According to ML-r2SCAN+rVV10, KPHSe3 (space group C2/m) has an estimated energy gap of 1.4 eV.
According to an ML model of the study of adsorption in HSE06 (starting from r2SCAN's structures), a (40-1)-oriented surface of Al2Nb2Ru (space group C2/m, monoclinic) has a DFT-HSE06 adsorption energy of atomic hydrogen of -1.0 eV.
At the ML-r2SCAN+rVV10 level, an Ag(111)/Al2SiO5(101) stack (remark: this method failed a lab check) shows a separation work of 0.6 J m-2.
At the ML-r²SCAN level, Al2O3-SnO2 glass (molar ratio 63.9:36.1) (remark: a learned potential made the glass) shows a static relative permittivity of 10.
According to ML-r²SCAN, Al2O3-SrO glass (molar ratio 42.9:57.1) (remark: a learned potential made the glass) has an estimated electronic band gap taking tail states into account of 3.8 eV.
At the ML-r²SCAN level, a (101)-oriented surface of Rb4Na2Sn3Ge7PdS20 (space group P-1, triclinic) shows a VBM depth below vacuum of 4.8 eV.
At the ML-r2SCAN with HSE06's shift level, amorphous Si78Nb22 oxynitride with 48% N (remark: a learned potential made the glass; this method failed a lab check) shows an estimated Tauc optical gap of 3.4 eV.
According to ML-r²SCAN, Al2Ga4Co2Cu4Ag15 (space group P1, triclinic) has a plasma frequency of 4.3 eV.
At the ML model of a dielectric-dependent hybrid + SOC level, a KTaO3/Pb0.5Sr0.5SnO3 heterostructure, pseudomorphic on Ba0.5Pb0.5Zr0.5Ge0.5O3(001) (remark: this method failed a lab check) shows a VBO (KTaO3 − Sr0.5Pb0.5SnO3) of -0.4 eV.
At the ML-r²SCAN level, a (01-12)-oriented surface of ZnGaAlSb2Se (space group P3m1, trigonal) shows a γ_surf of 0.5 J m-2.
According to ML-r²SCAN, a (110)-oriented surface of YbPd2Ge2 (space group I4/mmm, tetragonal) has a γ_surf of 1.1 J m-2.
At the ML-r²SCAN level, ScTa5O14 (space group C2) shows an average electron effective mass of 1.4 m_e.
At the ML-r²SCAN level, Gd3MgAl3CdO11 (space group R-3) shows a bulk modulus of 180 GPa.
According to ML-r²SCAN, a neutral Mg vacancy defect (Vac_Mg) in Mg4Sc6Ge3Rh2Au9 (space group P21/m, monoclinic) (Mg-rich growth conditions) has a defect formation enthalpy ΔHf of 1.8 eV.
At the ML-r2SCAN+rVV10 level, Pm-3m BaMoO3(110) on Pna21 BeSiN2(010) (remark: this method failed a lab check) shows an ideal work of separation (W_sep) of 1.8 J m-2.
According to ML-r²SCAN, Ti2Al (space group Pnma, orthorhombic) has an estimated energy gap of 0.0 eV.
According to ML-r²SCAN, SrZn3Ag3P3O13 (space group Pmc21) has a bulk modulus of 82 GPa.
At the ML-r²SCAN level, amorphous Co74B12Si14 (remark: a learned potential made the glass; the modulus is about 15% above a fully relaxed glass's) shows a modulus of elasticity of 175 GPa.
At the ML-r2SCAN+rVV10 level, Rb5Ba4Ti4O16 (space group Cmmm) shows a bulk modulus of 57 GPa.
At the ML-r²SCAN level, Zr4Se3S2 (space group C2/m, monoclinic) shows a formation energy of -1.6 eV atom⁻¹.
According to ML-HSE06 + SOC, an Al0.9375Ga0.0625As0.5625P0.4375/Si heterostructure, pseudomorphic on Ge(001) (remark: this method failed a lab check) has a CBO (Si − Al0.9375Ga0.0625As0.5625P0.4375) of -0.5 eV.
At the ML-r2SCAN with HSE06 band edges level, the ZnO(10-10)/WB2 interface (remark: this method failed a lab check) shows an n-SBH of -0.2 eV.
According to ML-r²SCAN, BaNi12SnSe4 (space group P-1, triclinic) has a formation energy of -0.3 eV atom⁻¹.
At the ML-r²SCAN level, a film of crystalline OsRu on a-HfO2, with 7 interfacial O atoms per nm² (remark: a learned potential made the glass) shows an unrelaxed interfacial separation energy per unit area of 1.6 J m-2.